Surrogate-model predictions

With estimated r2SCAN+rVV10, we obtain for Ir(110)/Cu2CdSiSe4(010) (remark: this method failed a lab check: work of separation) an ideal work of separation (W_sep) of 1.93 J m-2. Calculations on SmRh(111)/TiSi(001) with estimated r2SCAN+rVV10 yield an ideal work of separation (W_sep) of 3.26 J m-2. With estimated r2SCAN+rVV10, we obtain for Ru7B3(0001)/Cu2HgSiS4(010) (remark: this method failed a lab check: work of separation) an ideal work of separation (W_sep) of 2.19 J m-2. With estimated r2SCAN+rVV10, we obtain for WSi2(001)/AgI(100) (remark: this method failed a lab check: work of separation) an ideal work of separation (W_sep) of 0.87 J m-2. With estimated r2SCAN+rVV10, we obtain for CuGaS2(101)/HfS2(0001) an ideal work of separation (W_sep) of 0.26 J m-2. Calculations on I4/mmm OsAl2(001) on R-3m Sb2Te3(0001) with estimated r2SCAN+rVV10 yield an ideal work of separation (W_sep) of 0.98 J m-2. With estimated r2SCAN+rVV10, we obtain for Mg2GeO4(110)/ScAlN2(010) [wurtzite (10-10)] an ideal work of separation (W_sep) of 2.07 J m-2. Calculations on MgPd(110)/LaZn(110) with estimated r2SCAN+rVV10 yield an ideal work of separation (W_sep) of 2.08 J m-2.